Estimated by a model fitted to DFT

Within ML-predicted HSE06, the As_C-V_Si complex in 4H-SiC (space group P63mc) is found to have a binding energy (positive if they attract) (As_C(+1) + v_Si(-3) → As_C–v_Si(-2)) of 3.88 eV. A complex of substitutional As on the Hf sublattice and a Sr_Hf substitution in HfZrO4 (space group Pc) (an ordered alloy) was studied in ML-estimated HSE06, where its binding energy (positive if they attract) (Fermi level at the host's own trapped hole's level) equals 0.33 eV.